Crystal & Functional & Remark & Density [g/cm³] \\
\hline
amorphous Ca50Si28P22 oxide & ML-r²SCAN+rVV10 & a learned potential made the glass & 2.89 \\
amorphous Ge62Nb17Hf14Si7 oxide & ML-r²SCAN+rVV10 & a learned potential made the glass & 4.34 \\
melt-quenched amorphous Se$_{42}$Ge$_{34}$As$_{16}$Ga$_8$ & ML-r²SCAN+rVV10 & a learned potential made the glass & 4.79 \\
melt-quenched amorphous B$_{0.57}$Si$_{0.43}$O$_{1.59}$N$_{0.08}$ & ML-r²SCAN+rVV10 & a learned potential made the glass & 2.05 \\
amorphous As14Ba86 & ML-r²SCAN+rVV10 & a learned potential made the glass & 4.60 \\
melt-quenched amorphous La$_{0.48}$Y$_{0.28}$Zr$_{0.24}$O$_{1.08}$N$_{0.36}$ & ML-r²SCAN+rVV10 & a learned potential made the glass & 5.70 \\
melt-quenched amorphous As$_{81}$Ge$_{11}$Sb$_8$ & ML-r²SCAN+rVV10 & a learned potential made the glass & 4.98 \\
melt-quenched amorphous Al$_2$O$_3$–HfO$_2$–La$_2$O$_3$ (31.4 mol% Al$_2$O$_3$, 54 mol% HfO$_2$, 14.6 mol% La$_2$O$_3$) & ML-r²SCAN+rVV10 & a learned potential made the glass & 6.44 \\